Surrogate-model predictions

Within ML-r²SCAN+rVV10, tetragonal pentatungsten trisilicide (101) on top of hexagonal SrPd₅(112̄1) is found to have a separation work of 4.25 J/m^2.